Machine-learning estimates, not calculations

With ML-estimated HSE06, we obtain for Lu on Hf's site next to interstitial Ni in monoclinic HfO2 (space group P21/c) a pair binding energy (Lu_Hf[-1] + Ni_i[+2] ⇌ (Lu_Hf-Ni_i)[+1], positive means attraction) of 0.68 eV.

Calculations on Cl on C's site next to interstitial vanadium (V, which isn't a vacancy) in 4H-SiC (space group P63mc) with surrogate HSE06 (remark: shallow levels aren't counted) yield a (+1/+2) thermodynamic transition level below the conduction band edge of 1.06 eV.